# Machine-learning estimates for materials that may not exist

With ML-RPBE, we obtain for the (10-10) surface of RbYSe2 (P63/mmc) a RPBE E$_{ad}$(COOH) of 0.36 eV.
With an ML model of the study of adsorption in HSE06 (starting from r²SCAN's structures), we obtain for the Rh$_6$Pt$_2$B$_8$IBr$_2$ (001) surface (P-1) a ΔE_H* (HSE06) of -0.31 eV.